a-SiO2/a-HfO2 heterostructure with a ternary oxide interlayer of 50 cation% P and 50 cation% Sr; ML-r2SCAN (remark: a learned potential made the glass; this method failed a lab check; the HfO2 is largely crystalline); ΔVt: -0.692 V
a-SiO2/a-HfO2 heterostructure with a ternary oxide interlayer of 50 cation% Dy and 50 cation% Sn; ML-r2SCAN (remark: a learned potential made the glass; this method failed a lab check; the HfO2 is largely crystalline); ΔVt: -0.201 V
a-SiO2/a-HfO2 heterostructure with a ternary oxide interlayer of 75 cation% Nb and 25 cation% Yb; ML-r2SCAN (remark: a learned potential made the glass; this method failed a lab check; the HfO2 is largely crystalline); ΔVt: -0.125 V
a-SiO2/a-HfO2 heterostructure with a ternary oxide interlayer of 75 cation% Dy and 25 cation% Zr; ML-r2SCAN (remark: a learned potential made the glass; this method failed a lab check; the HfO2 is largely crystalline); ΔVt: -0.311 V